Estimated by a model fitted to DFT

## DyNiSb(110) (F-43m) with a LiO(0001) (P6_3/mmc) overlayer
surrogate r2SCAN+rVV10 results
ideal work of separation (W_sep): 3.14 J/m2

## Xe(111) (Fm-3m) with a Pd(110) (Fm-3m) overlayer
surrogate r2SCAN+rVV10 results
remark: this method failed a lab check: work of separation
ideal work of separation (W_sep): 0.34 J/m2

## CaCN2(01-12) (R-3m) with a SrMg2As2(0001) (P-3m1) overlayer
surrogate r2SCAN+rVV10 results
ideal work of separation (W_sep): 0.87 J/m2

## P63/mmc MoS2(0001) on P63/mmc InGaO3(0001)
surrogate r2SCAN+rVV10 results
ideal work of separation (W_sep): 0.28 J/m2

## Fm-3m Ag(110) on I41/a BaWO4(101)
surrogate r2SCAN+rVV10 results
remark: this method failed a lab check: work of separation
ideal work of separation (W_sep): 0.5 J/m2

## P63/mcm Ti5Si3(10-11) on P4/mmm PdHg(110)
surrogate r2SCAN+rVV10 results
ideal work of separation (W_sep): 3 J/m2

## NbIr(101) (P4/mmm) with a SmRh(110) (Pm-3m) overlayer
surrogate r2SCAN+rVV10 results
ideal work of separation (W_sep): 3.6 J/m2

## BaSrTi2O6(100) (I4mm) [perovskite (110)] with a NiSb2(110) (Pnnm) overlayer
surrogate r2SCAN+rVV10 results
remark: this method failed a lab check: work of separation
ideal work of separation (W_sep): 0.81 J/m2

## ZrPtGe(001) (Pnma) with a Gd2BiO2(101) (I4/mmm) overlayer
surrogate r2SCAN+rVV10 results
ideal work of separation (W_sep): 1.69 J/m2

## Ce(001) on Sr-ended SrHfO3(101) (orthorhombic perovskite structure)
surrogate r2SCAN+rVV10 results
remark: this method failed a lab check: a work of adhesion's change between two substrates
separation work: 1.27 J/m2

## Pnma YScO3(001) on Pnma LaScO3(100)
surrogate r2SCAN+rVV10 results
ideal work of separation (W_sep): 3.01 J/m2

## TiB(210) covered by Rh(001)
surrogate r2SCAN+rVV10 results
remark: this method has passed no lab check, and failed one on pairs that react
separation work: 5.43 J/m2

## P6422 TaSi2(10-10) on I4/mmm Sr4As2O(001)
surrogate r2SCAN+rVV10 results
remark: this method failed a lab check: work of separation
ideal work of separation (W_sep): 1.7 J/m2

## CuAl(001) (C2/m) with a Pd(111) (Fm-3m) overlayer
surrogate r2SCAN+rVV10 results
ideal work of separation (W_sep): 4.12 J/m2

## ZrC(110) covered by Re(0001)
surrogate r2SCAN+rVV10 results
remark: this method has passed no lab check, and failed one on pairs that react
separation work: 4.92 J/m2

## HfGe2(001) (Cmcm) with a Pa(101) (I4/mmm) overlayer
surrogate r2SCAN+rVV10 results
ideal work of separation (W_sep): 3.28 J/m2